Machine-learning estimates, not calculations

According to surrogate r²SCAN+rVV10, Pt(001)/aluminium diboride-structured MgB$_{2}$(10$\bar{1}$1) (remark: this method has passed no lab check, and failed one on pairs that react) has a work of separation of 4.19 J/m².
According to surrogate r²SCAN+rVV10, the TmTl(100)/ScGe(001) interface has a work of separation of 2.28 J/m².
At the surrogate r²SCAN+rVV10 level, the Ti$_{2}$AlN(10$\bar{1}$0)/PtCoO$_{2}$(01$\bar{1}$2) interface shows a work of separation of 2.11 J/m².
According to surrogate r²SCAN+rVV10, the Ca$_{2}$Ge(100)/Li$_{2}$AgSb(100) interface has a work of separation of 1.39 J/m².
At the surrogate r²SCAN+rVV10 level, the PtAl(110)/GaPO$_{4}$(10$\bar{1}$2) interface (remark: this method failed a lab check: work of separation) shows a work of separation of 1.72 J/m².
According to surrogate r²SCAN+rVV10, the VRh$_{3}$(110)/K$_{2}$PtS$_{2}$(011) interface (remark: this method failed a lab check: work of separation) has a work of separation of 1.31 J/m².
At the surrogate r²SCAN+rVV10 level, the SnO(001)/InPO$_{4}$(011) interface shows a work of separation of 0.62 J/m².
At the surrogate r²SCAN+rVV10 level, P21/c Pb2O3(10-1) on I4/mmm Bi2O2Se(103) shows a work of separation of 0.83 J/m².
At the surrogate r²SCAN+rVV10 level, the MnGa(001)/SrHg(100) interface shows a work of separation of 2.31 J/m².
At the surrogate r²SCAN+rVV10 level, the AlP(110)/Na$_{2}$O(110) interface shows a work of separation of 2.14 J/m².
At the surrogate r²SCAN+rVV10 level, Pm-3m NbRh3(100) on Fddd BaAu2P4(111) (remark: this method failed a lab check: work of separation) shows a work of separation of 2.77 J/m².
According to surrogate r²SCAN+rVV10, the Pd$_{3}$Sn(100)/tetragonal BaTiO$_{3}$(100) interface (remark: this method failed a lab check: work of separation) has a work of separation of 1.91 J/m².
According to surrogate r²SCAN+rVV10, the Nb$_{2}$B$_{3}$(010)/SrAs(10$\bar{1}$0) interface (remark: this method failed a lab check: work of separation) has a work of separation of 1.96 J/m².
According to surrogate r²SCAN+rVV10, the CuBSe$_{2}$(101)/CaGeN$_{2}$(001) interface has a work of separation of 1.47 J/m².
At the surrogate r²SCAN+rVV10 level, the rhombohedral LaAlO$_{3}$(0001)/HfSe$_{3}$(001) interface shows a work of separation of 0.3 J/m².
At the surrogate r²SCAN+rVV10 level, the TmAu(100)/Zr$_{3}$GeO$_{8}$(001) interface (remark: this method failed a lab check: work of separation) shows a work of separation of 3.31 J/m².
At the surrogate r²SCAN+rVV10 level, Rh(001) on Ta-ended TaN(0001) (ε-TaN structure) (remark: this method has passed no lab check, and failed one on pairs that react) shows a work of separation of 6.75 J/m².
According to surrogate r²SCAN+rVV10, the Nb$_{3}$Se$_{4}$(11$\bar{2}$0)/TaRu(110) interface has a work of separation of 2 J/m².
According to surrogate r²SCAN+rVV10, the NdTe(100)/TiW(100) [bcc (100)] interface has a work of separation of 2.23 J/m².
At the surrogate r²SCAN+rVV10 level, the SmRh(111)/Zr$_{3}$AlN(001) interface shows a work of separation of 3.35 J/m².
According to surrogate r²SCAN+rVV10, the Co$_{2}$FeAl(111)/InVO$_{4}$(010) interface (remark: this method failed a lab check: work of separation) has a work of separation of 1.92 J/m².
At the surrogate r²SCAN+rVV10 level, Pt$_{3}$Sn(111)/scheelite-structured PbWO$_{4}$(101) (remark: this method failed a lab check: a work of adhesion's change between two substrates) shows a work of separation of 0.75 J/m².
According to surrogate r²SCAN+rVV10, the Ru(0001)/InGaAs$_{2}$(100) [zincblende (110)] interface (remark: this method failed a lab check: work of separation) has a work of separation of 2.7 J/m².
According to surrogate r²SCAN+rVV10, P-3m1 PtTe2(0001) on I4/mmm Mn2Au(001) has a work of separation of 1.62 J/m².
According to surrogate r²SCAN+rVV10, the PtSi(011)/AlP(100) interface (remark: this method failed a lab check: work of separation) has a work of separation of 1.96 J/m².
According to surrogate r²SCAN+rVV10, the HfMo$_{2}$(111)/PtIn$_{2}$(110) interface has a work of separation of 3.22 J/m².
At the surrogate r²SCAN+rVV10 level, the V$_{3}$Sn(110)/Ni$_{3}$Ge(110) interface shows a work of separation of 5.55 J/m².
According to surrogate r²SCAN+rVV10, the NbPd$_{3}$(101)/Ti$_{6}$Ge$_{5}$(011) interface has a work of separation of 4.14 J/m².
At the surrogate r²SCAN+rVV10 level, the Nb$_{3}$B$_{4}$(001)/TcP$_{3}$(100) interface (remark: this method failed a lab check: work of separation) shows a work of separation of 3.56 J/m².
At the surrogate r²SCAN+rVV10 level, the ThO$_{2}$(111)/Bi$_{4}$O$_{7}$(010) interface shows a work of separation of 0.36 J/m².
At the surrogate r²SCAN+rVV10 level, Pm-3m SrMg(111) on F-43m TiPtGe(110) (remark: this method failed a lab check: work of separation) shows a work of separation of 2.31 J/m².
At the surrogate r²SCAN+rVV10 level, the CaMoO$_{4}$(001)/Xe(111) interface shows a work of separation of 0.21 J/m².